Values estimated by a neural network

According to ML-DFT-r2SCAN, a film of MgAu on ZnO(0001) has an interface energy of -2.05 J/m².
At the ML-DFT-r2SCAN level, a film of Mo on BeTe(110) shows an interface energy of 1.62 J/m².
At the ML-DFT-r2SCAN level, a film of V3Si on 4H-SiC(000-1) shows an interface energy of 1.97 J/m².
At the ML-DFT-r2SCAN level, a film of CaAu5 on AlAs(110) shows an interface energy of 0.32 J/m².
At the ML-DFT-r2SCAN level, ScNiSi on CdZnTe2(110) shows an interface energy of 0.45 J/m².
According to ML-DFT-r2SCAN, BaGe6 on Ga2AsSb(001) has an interface energy of -0.33 J/m².
According to ML-DFT-r2SCAN, a film of YIr on Si(001), with S segregation has an interface energy of -0.39 J/m².
According to ML-DFT-r2SCAN, a film of Ta on GaAs(001) has an interface energy of 0.39 J/m².
According to ML-DFT-r2SCAN, a film of V3B2 on Cd2SeTe(110) has an interface energy of 1.67 J/m².
According to ML-DFT-r2SCAN, a film of CoSi2 on diamond(001) has an interface energy of 3.83 J/m².
At the ML-DFT-r2SCAN level, a film of NiSi2 on 6H-SiC(0001) shows an interface energy of 1.57 J/m².
According to ML-DFT-r2SCAN, PtSi on CdSe(10-10) has an interface energy of 0.84 J/m².
According to ML-DFT-r2SCAN, a film of ScPd2Ga on GaN(10-10) has an interface energy of 0.40 J/m².
According to ML-DFT-r2SCAN, a film of Ti2Pd3 on AlGaN2(0001) has an interface energy of 0.61 J/m².
According to ML-DFT-r2SCAN, a film of Y2C on Ga2AsP(001) has an interface energy of -1.84 J/m².
According to ML-DFT-r2SCAN, a film of AuGa2 on ZnTe(001) has an interface energy of 0.58 J/m².